Surrogate-model predictions

Compound; Space group; System; Method; Remark; Result
wurtzite AlN; -; complex of Se occupying one N site and a single Fe atom replacing Al at nearest-neighbour separation; surrogate HSE06; -; binding energy (positive if they attract) (Fe_Al(+1) + Se_N(+1) → Fe_Al–Se_N(+2)) 0.08 eV
beta-Si3N4; -; extra C atom between lattice sites next to interstitial C; ML-HSE06; shallow levels aren't counted; transition level for +2/+1 relative to the VBM 1.05 eV
silicon; -; Ag at a Si site paired with an extra, interstitial N atom; estimated HSE06; -; binding energy (attraction positive) for Ag_Si(0) + N_i(0) → Ag_Si–N_i(0) 1.45 eV
rutile (TiO2); -; Na_Ti-V_Ti complex; ML-HSE06; -; energy lowering upon pairing, Na_Ti(-3) + v_Ti(-4) → Na_Ti–v_Ti(-7) -0.6 eV
zinc-blende ZnS; F-43m; F_S-Ge_Zn pair; surrogate HSE06; shallow levels aren't counted; +1/-1 thermodynamic level (from VBM) 2.69 eV
4H-SiC; P63mc; Ba substituting for Si paired with one Be atom in an interstitial position at nearest-neighbour distance; ML-HSE06; shallow levels aren't counted; +2/+1 level relative to the VBM 0.34 eV
diamond-cubic Ge; Fd-3m; first-neighbour pair formed by the Sn_Ge substitutional defect and Ba on the Ge sublattice; ML-estimated HSE06; -; binding energy (positive if they attract) (Ba_Ge(+1) + Sn_Ge(0) → Ba_Ge–Sn_Ge(+1)) 0.36 eV
HfO2; Pca21; Fe migration by the interstitial mechanism, polar orthorhombic, charge +3; ML-predicted r2SCAN; -; migration barrier 2.95 eV
SnO2; P42/mnm; diffusing W interstitials in charge state +4, rutile; ML-predicted r2SCAN; -; migration barrier 1.55 eV
α-Al2O3; -; first-neighbour pair formed by W occupying one Al site and Mg substituting for Al; estimated HSE06; -; binding energy when E_F lies at the conduction band's bottom -0.9 eV
monoclinic ZrO2; -; Be on Zr's site next to P on Zr's site; ML-HSE06; -; binding energy (positive if they attract) (between neutral defects) 3.87 eV
wurtzite ZnO; -; In_Zn substitution paired with molybdenum replacing a zinc atom; ML-HSE06; -; binding energy (positive if they attract) (In_Zn(+1) + Mo_Zn(+3) → In_Zn–Mo_Zn(+4)) -1.38 eV